{"compound": "La2OSe2", "space_group": "Cmc2_1", "system": "(1 0 0) facet, from the bulk band edges", "method": "ML-HSE06 hybrid DFT", "electron affinity [eV]": 2.71}